Students should remember that TbTeBr has an ML-estimated effective electron mass of 0.69 m₀.